| formula | symmetry | case | functional | remark | result |
|---|---|---|---|---|---|
| single-layer TiS₃ supported on Pb(111) | - | - | ML-r2SCAN+rVV10 with HSE06 band edges | this method failed a lab check | electron barrier 0.19 eV |
| AlCaLiAs₂(0 1 1) surface | P-1 | from the bulk band edges | ML-r2SCAN+rVV10 | - | ionization potential 3.87 eV |
| K₂ZrN₆H₁₂ | R-3c | - | ML-r2SCAN meta-GGA | - | static dielectric constant 12.7 |
| W₂Fe₂Sr₃O₁₂ | R3m | - | ML-HSE06 hybrid DFT | - | predicted band gap 3.17 eV |
| ZnPd₂Au | Fm-3m | - | ML-r2SCAN meta-GGA | - | shear modulus 43.1 GPa |
| WLaO₄Br(0 1 0) surface | P-1 | - | ML-r2SCAN meta-GGA | - | surface energy 0.35 J/m² |
| Ga5Cu8Ag15Pt20 | Pmmm | - | ML-r2SCAN meta-GGA | - | plasma frequency 4.94 eV |
| PdY₂SrO₅ | P4/mbm | - | ML-r2SCAN meta-GGA | - | hole mass 3.03 m_e |
| amorphous Ge15Te52Se33 | - | - | ML-r2SCAN with HSE06's shift | a learned potential made the glass; this method failed a lab check | predicted Tauc gap 0.85 eV |
| ZnAuBr5 | P-1 | - | ML-r2SCAN meta-GGA | - | static dielectric constant 7.0 |
| stack with a mixed oxide of indium (50%) and niobium (50%) between amorphous SiO₂ and amorphous HfO₂ | - | - | ML-r2SCAN meta-GGA | a learned potential made the glass; this method failed a lab check; the HfO2 is largely crystalline | threshold shift -0.139 V |
| Cd₂HgSe₂S | Cmc2₁ | La substituting for Hg (La_Hg), in the growth that favours it most | ML-r2SCAN+rVV10 with HSE06 band edges | further charges may be stable | formation energy with Fermi level in mid gap 0.93 eV |
| Bi₂Sn₂O₇(110) with an Ag(111) overlayer | - | - | ML-r2SCAN+rVV10 with HSE06 band edges | this method failed a lab check | electron barrier 0.84 eV |
| Sr3Zn on amorphous HfO2 | - | - | ML-r2SCAN meta-GGA | a learned potential made the glass | unrelaxed work of separation 2.53 J/m² |
| V₃S(1 1 0) surface | P4₂/nbc | - | ML-r2SCAN meta-GGA | - | work function 3.58 eV |
| single-layer Bi₂Se₃ supported on Sb(0001) | - | - | ML-r2SCAN+rVV10 with HSE06 band edges | this method failed a lab check | electron barrier -0.72 eV |